BeS (#216), F_S; ML-hybrid DFT (HSE06) (remark: further charges may be stable); (0/−) level relative to the valence band maximum: 3.9 eV
BeMgSe2 (#122), Se_i, in the growth regime where the defect forms most readily; ML-r2SCAN with HSE06 band edges (remark: further charges may be stable); ΔH_f (E_F = E_VBM + E_g/2): 2.0 eV
a-Ta-Hf-Nb-La-O (cation ratio Ta:Hf:Nb:La = 56:21:15:8); ML-r2SCAN with HSE06's shift (remark: a learned potential made the glass; this method failed a lab check); estimated Tauc optical gap: 4.6 eV
amorphous Zr61Fe21Si18 oxide; ML-r2SCAN+rVV10 (remark: a learned potential made the glass); elastic modulus (E): 115 GPa
BaI2O6 (#4); ML-r2SCAN+rVV10; effective hole mass: 6 mₑ
H4C (Cm); ML-DFT (r2SCAN); average linear thermal expansion coefficient at room temperature: 31 10⁻⁶/K
AlCo2Ge (#156); ML-DFT (r2SCAN); shear modulus G: 91 GPa
Ir5La8Pt (#82); ML-DFT (r2SCAN); Drude plasma frequency: 2.1 eV
SrMg2(PO4)2·2H2O (#12); ML-hybrid DFT (HSE06); estimated bandgap energy: 7.4 eV
Cu2Mg11S12 (#166); ML-DFT (r2SCAN); ε_elec from r2SCAN: 5.3
As3RbSn3 (#62); ML-DFT (r2SCAN); ε_elec from r2SCAN: 11
AlAsBa (#187); ML-DFT (r2SCAN); average linear thermal expansion coefficient at room temperature: 13 10⁻⁶/K
Mg5Ga10Co6Ni9 (R-3m); ML-DFT (r2SCAN); shear modulus G: 66 GPa
Ge1−xSnx (x = 0.125)/Si1−xGex (x = 0.375) heterojunction, (110) orientation, at the in-plane lattice constant of Ge; ML-HSE06+SOC (remark: this method failed a lab check); valence band step from Si0.625Ge0.375 to Ge0.875Sn0.125: 0.6 eV
amorphous cobalt-molybdenum-boron alloy (60 at.% Co, 9 at.% Mo and 31 at.% B); ML-DFT (r2SCAN) (remark: a learned potential made the glass); ΔE_f: 0.0 eV per atom
Bi3Cd3Cl3O7Zn (#2); ML-DFT (r2SCAN); ion-clamped dielectric constant: 4.5
TaON (100) (P21/c) on a RuAl2 (111) (Fddd) substrate; ML-r2SCAN+rVV10 with HSE06 band edges; valence band step from RuAl2 to TaON: -3.1 eV
Ba2PtZn2 (C2/m); ML-DFT (r2SCAN); Drude plasma frequency: 2.7 eV
H13LiMg4Pt2 (#194), Li_i; ML-hybrid DFT (HSE06) (remark: further charges may be stable); (+/0) level relative to the valence band maximum: 3.3 eV
Al6Na2Zn11 (#166), v_Na[0], Na-rich; ML-DFT (r2SCAN); defect formation enthalpy ΔH_f: 0.9 eV
Ag2AsNa4P (#38), one silver and one sodium atom with their lattice sites swapped, charge: 0; ML-DFT (r2SCAN); formation energy of a close antisite pair: 1.1 eV
BiInS4Zn (#126); ML-r2SCAN+rVV10; K_0: 42 GPa
PdInGe (F-43m); ML-DFT (r2SCAN); shear modulus G: 20 GPa
NaFeNi3MoO4F7 (C2/c); ML-hybrid DFT (HSE06); ion-clamped dielectric constant: 3.2
Ca4Ga7MoZn24(001) slab (#115); ML-DFT (r2SCAN); E_ads(O) from r2SCAN: -1.1 eV
As2Li3Y(0001) slab (#166); ML-DFT (r2SCAN); surface energy σ: 0.5 J/m^2
ML GaSe/CuZn (110) interface; ML-r2SCAN+rVV10 with HSE06 band edges (remark: this method failed a lab check); Schottky barrier Φ_n: 1.0 eV
Ac2CuPt2(211) slab (#127); ML-DFT (PBEsol); work function Φ: 3.0 eV
BaxCa1−xGeO3 (x = 0.5)/BiYO3 heterojunction, (001) orientation, at the in-plane lattice constant of SrSn0.25Ti0.75O3; an ML model of a dielectric-dependent hybrid+SOC (remark: this method failed a lab check); conduction band step from Ba0.5Ca0.5GeO3 to BiYO3: 2.6 eV
Lu9Ta16O48 (Fmmm); ML-hybrid DFT (HSE06); estimated bandgap energy: 0.8 eV
AgGaSr6 (#139); ML-DFT (r2SCAN); shear modulus G: 11 GPa
amorphous Y63Al30Ni7 oxynitride with 44% N; ML-DFT (r2SCAN) (remark: a learned potential made the glass); ε(0): 18